Pt3Sn(111) on a PbWO4(101) substrate
functional: ML-r2SCAN+rVV10 with HSE06 band edges
electron injection barrier: 2.40 eV

junction between Ba0.5Sr0.5HfO3 and SrHf0.25Sn0.75O3 (substrate: SrTiO3(001))
functional: an ML model of a dielectric-dependent hybrid+SOC
remark: this method failed a lab check
conduction band offset ΔE_c (positive if lower in Ba0.5Sr0.5HfO3): -0.54 eV

anti-K2NiF4-type Ca4Bi2O(001) with a tetragonal TiAl3(101) overlayer
functional: ML-r2SCAN+rVV10 with HSE06 band edges
remark: this method failed a lab check
electron injection barrier: 0.46 eV

RaMnSi3O9 (space group P-6c2)
functional: ML-r2SCAN+U
remark: without LO-TO splitting
highest Γ-point phonon frequency: 1121 cm^-1

Ru(0001) on YB6(111) (calcium hexaboride structure)
functional: ML-r2SCAN+rVV10
remark: this method failed a lab check
separation work: 3.36 J m⁻²

TaVP (space group P21/c)
functional: ML-r2SCAN meta-GGA
E_form: -0.87 eV/atom

dolomite-type SrMg(CO3)2 (01-12) surface, from the bulk band edges
functional: ML-r2SCAN meta-GGA
E_vac − E_VBM: 7.52 eV

P63/mmc Ti(10-10) on I4mm BaSrTi2O6(110) [perovskite (100)]
functional: ML-r2SCAN+rVV10
remark: this method failed a lab check
ideal work of separation (W_sep): 3.44 J m⁻²

TiTa3Mo4 (0001) surface (space group R-3m)
functional: an ML model of the study of adsorption in HSE06+D4 (starting from r2SCAN's structures)
energy of adsorption of oxygen from D4-corrected HSE06: -2.38 eV

MoIrAl3 (space group Fm-3m)
functional: ML-r2SCAN meta-GGA
rigidity modulus: 80 GPa

cubic InP(110) with a tetragonal ZrAl3(101) overlayer
functional: ML-r2SCAN+rVV10 with HSE06 band edges
remark: this method failed a lab check
electron injection barrier: 0.33 eV

MgFeGe (space group P4/nmm), Fe–Mg antisite pair, charge: 0
functional: ML-r2SCAN meta-GGA
total energy change on exchanging the positions of two nearby atoms: 1.71 eV

BeTe(110) contacted by Pt2Ga3
functional: ML-r2SCAN with HSE06 band edges
remark: this method failed a lab check
electron injection barrier: 1.78 eV

amorphous Ta74Si17Nb9 oxide
functional: ML-r2SCAN with HSE06's shift
remark: a learned potential made the glass; this method failed a lab check
predicted Tauc bandgap E_g: 4.63 eV

orthorhombic ZnAs(010) with a cubic PdCu3(100) overlayer
functional: ML-r2SCAN+rVV10 with HSE06 band edges
remark: this method failed a lab check
electron injection barrier: 0.82 eV

crystalline TaZrN2/amorphous Al2O3 interface
functional: ML-r2SCAN meta-GGA
remark: a learned potential made the glass
W_sep (unrelaxed): 1.06 J m⁻²

cubic CoSi2(110) covered by cubic NaF(100)
functional: ML-r2SCAN+rVV10
remark: this method failed a lab check
ideal work of separation (W_sep): 0.38 J m⁻²

KEr2ONI2 (space group Cmme)
functional: ML-r2SCAN+rVV10
E_form: -2.27 eV/atom

Mn3Ta/amorphous Al2O3 interface
functional: ML-r2SCAN meta-GGA
remark: a learned potential made the glass
W_sep (unrelaxed): 2.63 J m⁻²

Se0.66Mn0.18Ge0.16 glass
functional: ML-r2SCAN+rVV10
remark: a learned potential made the glass
energy of formation from the elements: -0.30 eV/atom

GeI2F10 (space group P21/c)
functional: ML-r2SCAN+rVV10
CBM effective mass: 2.29 mₑ

BAs(001) contacted by YB12
functional: ML-r2SCAN with HSE06 band edges
remark: this method failed a lab check
electron injection barrier: 1.13 eV

Ba2Zn3Ga (space group Fmmm)
functional: ML-r2SCAN meta-GGA
Drude plasma frequency: 3.18 eV

Pd2RuZn4 (space group I4/mmm), Zn diffusing interstitially, path: the easiest
functional: ML-r2SCAN on a learned potential's paths
activation barrier for hopping: 0.63 eV

Sn (space group I41/amd), dilute Ni solute
functional: ML-r2SCAN meta-GGA
solution energy E_sol (elemental solute reference): 0.56 eV

Ge3NiSn7 (space group Pmn21)
functional: ML-r2SCAN meta-GGA
Drude plasma frequency: 3.28 eV

IrBi2 (100) surface (space group P21/c)
functional: ML-r2SCAN meta-GGA
work function: 4.37 eV

CsB4CN3 (space group P63/mmc)
functional: ML-r2SCAN meta-GGA
predicted band-gap energy: 1.45 eV

K3UBr6 (10-1) surface (space group P21/c), from the bulk band edges
functional: ML-HSE06 hybrid DFT
E_vac − E_VBM: 4.79 eV

amorphous Nb0.9Zr0.1O2.45/ML WSe2 interface
functional: ML-r2SCAN with hybrid band edges
remark: a learned potential made the glass; this method failed a lab check
conduction band offset ΔE_c (positive if lower in WSe2): -0.43 eV

VCr3Mn2 (space group Cm)
functional: ML-HSE06 hybrid DFT
predicted band-gap energy: 0.00 eV

ordered Sr0.125Ca0.875O (space group P4/mnc)
functional: ML-r2SCAN meta-GGA
remark: without LO-TO splitting
highest Γ-point phonon frequency: 504 cm^-1